Surrogate-model predictions

Q: What does estimated HSE06 give for interstitial Co next to interstitial O in zinc-blende GaP (space group F-43m) (remark: shallow levels aren't counted)?
A: The (1+/0) thermodynamic transition level above the valence band edge is 1.84 eV.